Within ML-r2SCAN+rVV10 with HSE06 band edges, MnP2(010) [Pnnm] with a GaAs(110) overlayer, fit 2 is found to have a valence offset (film less substrate) of 0.28 eV.
Na7AlP2O6F8 [R3m] was studied in ML-HSE06, where its estimated band gap equals 6.36 eV.
Ti2Rh3Co [P-3m1, #164] was studied in ML-r²SCAN, where its plasma frequency equals 2.43 eV.
AgCu2TaSe4 [P-42m] was studied in ML-r2SCAN+rVV10 (remark: without LO-TO splitting), where its highest zone-center phonon frequency equals 277 cm-1.
Ra2VCrO6 [C2/m, #12] was studied in ML-r2SCAN+U (remark: without LO-TO splitting), where its highest zone-center phonon frequency equals 764 cm-1.
MgSb2O6(100) on KF(100) was studied in ML-r2SCAN+rVV10 (remark: this method failed a lab check), where its work of separation equals 0.26 J/m².
CeYTe3 [R3m, #160] was studied in ML-r2SCAN+rVV10, where its mean lattice thermal conductivity with one isotope of each element at 300 K by the Boltzmann equation in r2SCAN equals 2.76 W/(m K).
the (0 0 1) LaHfCN surface [P4/nmm, #129] was studied in ML-r²SCAN, where its surface energy equals 0.84 J/m2.